formula	symmetry	case	theory	RPBE ΔE_ads(*C) [eV]
Sr2Ga3Al	Fmmm	(111)-oriented surface	ML-RPBE	3.0